1. SnGe8S12 (P312): ML-r²SCAN hole effective mass 1.35 m0
2. Li16Nb2ON8 (R-3): ML-r²SCAN hole effective mass 4.3 m0
3. lanthanum tantalum oxynitride (Ima2): ML-r²SCAN hole effective mass 0.99 m0
4. Dy3BeCrS7 (I4mm): ML-r²SCAN hole effective mass 0.85 m0